Neural-network predictions for materials that may not exist:

ML-r2SCAN+U run on BiFe(CO3)2 (R-3) (remark: without LO-TO splitting) finished: highest-frequency Γ mode without LO–TO splitting = 1411 cm-1
ML-r2SCAN run on Sn₁₅N₁₆ (Im3̄m, cubic) finished: estimated electronic band gap = 0.00 eV
ML-r2SCAN+rVV10 with HSE06 band edges run on InGaSb₂(001) [P4̄m2] [zincblende (100)]/ScAlN₂(110) [Pmc2₁] [wurtzite (10-10)] heterojunction, lattice match 3 finished: VBO (film relative to the substrate) = 2.41 eV
an ML model of a dielectric-dependent hybrid + spin-orbit coupling run on β-Al₀.₅In₀.₂₅Ga₁.₂₅O₃/β-Al₁.₂₅Ga₀.₇₅O₃ heterostructure, (010) orientation, at the in-plane lattice constant of β-Al₀.₅In₀.₂₅Ga₁.₂₅O₃ (remark: this method failed a lab check) finished: VBO (first layer relative to the second layer) = 0.16 eV
ML-r2SCAN run on β-Co, dilute limit of Al doping finished: enthalpy of dissolution of the solute from its elemental form = -0.96 eV
ML-r2SCAN run on Ti₅Al₃ (P6₃/mcm, hexagonal), pair of Al_Ti and Ti_Al antisite defects, charge: 0 finished: energy required to interchange two atoms on nearby lattice sites = 1.11 eV
ML-r2SCAN run on Dy2AsSe (Pmmn), (010) surface finished: work function = 2.82 eV
ML-r2SCAN+U run on Mg₇Tl₂O₁₀ (P1̄, triclinic), (2̄12) slab finished: ionisation energy = 5.59 eV
ML-r2SCAN run on TiSi39C40 (Pm) finished: high-frequency dielectric constant ε∞ (r2SCAN) = 6.76
ML-r2SCAN run on FrYIrO₆ (P3̄1c, trigonal) finished: unscreened plasma frequency = 0.70 eV
ML-r2SCAN run on CdScPS (R3m), neutral S vacancy, S-rich finished: formation enthalpy = 3.29 eV
ML-r2SCAN run on a-SiO₂/a-HfO₂ heterostructure with a ternary oxide interlayer of 75 cation% Tb and 25 cation% Ce (remark: a learned potential made the glass; this method failed a lab check; the HfO2 is largely crystalline) finished: shift in threshold voltage = -0.453 V
ML-r2SCAN run on largely disordered LuNb/a-Al₂O₃ stack, interfacial oxygen 2 nm⁻² (remark: a learned potential made the glass) finished: rigid work of separation = 4.14 J/m2
ML-r2SCAN run on Zn8TeS7 (F-43m) (remark: without LO-TO splitting) finished: highest-frequency Γ mode without LO–TO splitting = 322 cm-1
ML-r2SCAN run on Ta₂Pd₂InSb (I4̄2d, tetragonal) finished: CBM effective mass = 0.51 m0
ML-r2SCAN+rVV10 run on ordered Na₀.₁₂₅Li₀.₈₇₅ErS₂ (R3̄m, rhombohedral) (remark: without LO-TO splitting) finished: highest-frequency Γ mode without LO–TO splitting = 377 cm-1
ML-r2SCAN run on a-SiO₂/a-HfO₂ heterostructure with a ternary oxide interlayer of 50 cation% Eu and 50 cation% Pa (remark: a learned potential made the glass; this method failed a lab check; the HfO2 is largely crystalline) finished: shift in threshold voltage = -0.249 V
ML-r2SCAN+rVV10 run on melt-quenched amorphous Zn₀.₇₁W₀.₁₇Si₀.₁₂O₁.₄₆ (remark: a learned potential made the glass) finished: Young's modulus = 72 GPa
ML-r2SCAN run on BaSe₂ (Cc, monoclinic), neutral Va_Se center, under selenium-rich conditions finished: formation enthalpy = 0.60 eV
ML-r2SCAN+U run on LaV₃O₆ (P2₁2₁2₁, orthorhombic) finished: CBM effective mass = 13.8 m0
ML-r2SCAN with HSE06 band edges run on Mg6Se5S (C2/m), N on Se's site, in the growth that favours it most (remark: further charges may be stable) finished: formation energy with the Fermi level at midgap = 1.21 eV
ML-HSE06 run on Be4In3Al5O16 (P1) finished: shear modulus of elasticity = 110 GPa
ML-r2SCAN+rVV10 run on K₃BiO(OH)₄·2H₂O (P1̄, triclinic) finished: estimated electronic band gap = 4.20 eV
ML-r2SCAN+rVV10 with HSE06 band edges run on ScAlN₂(110) [Pmc2₁] [wurtzite (10-10)]/ZnSnF₆(011̄2) [R3̄] heterojunction finished: VBO (film relative to the substrate) = 3.91 eV
ML-r2SCAN+rVV10 run on Ag₂CdSeI₂ (Cmc2₁, orthorhombic), (110) slab finished: γ_surf = 0.22 J/m2
ML-r2SCAN+rVV10 run on Co₂TiTe₃ (P2₁/m, monoclinic) finished: formation energy per atom = -0.38 eV per atom
ML-HSE06 on a learned potential's paths run on Sr2Ta6O15(TeO3)2 (C2/m), Sr migration by the interstitial mechanism, charge: 2, path: the easiest finished: migration energy barrier = 4.04 eV
ML-r2SCAN+rVV10 run on amorphous Ge34As21Se29Te16 (remark: a learned potential made the glass) finished: mass density = 4.86 g/cc
ML-PBEsol run on FeGeBRh (P4/mbm) finished: ρ(300 K) = 27.6 μΩ·cm
ML-r2SCAN+rVV10 run on AgPtO₃ (R3̄, rhombohedral), (31̄2̄1) slab finished: work function = 6.19 eV
ML-r2SCAN on a learned potential's paths run on RuSi (P213), Ru migration by the interstitial mechanism, path: the easiest finished: migration energy barrier = 0.92 eV
an ML model of a learned potential run on melt-quenched amorphous Al₀.₈Y₀.₂O₁.₅ finished: mass density = 3.47 g/cc